Within ML-r²SCAN, SrBi2PtO6 (space group R3) is found to have a largest shear d of 214 pC/N.